Estimated by a model fitted to DFT

TaAs(001) on an YPd3(111) substrate
functional: ML-r²SCAN+rVV10
work of separation: 3.62 J/m²